At the ML-r²SCAN level, AgZnSb [#215] shows a formation energy of 0.06 eV atom⁻¹.
According to ML-r2SCAN+rVV10, a two-layer CdCl3 slab (remark: this method failed a lab check) has a work of separation W_sep of 0.201 J/m^2.
At the ML-r2SCAN+rVV10 level, the Zr(0001)/CaO(110) interface (remark: this method failed a lab check) shows a W_sep of 2.18 J/m^2.
At the ML-r2SCAN+rVV10 level, Ge–P–S glass (21 at.% Ge, 12 at.% P and 67 at.% S) (remark: a learned potential made the glass) shows a Young's modulus (Y) of 13.4 GPa.